Machine-learning estimates, not calculations

Task: estimate the surrogate r²SCAN+rVV10 result for AlGaN<sub>2</sub>(010) [Pmc2<sub>1</sub>] [wurtzite (10-10)]/LiH(100) [Fm-3m].
Answer: work of separation 1.1 J/m²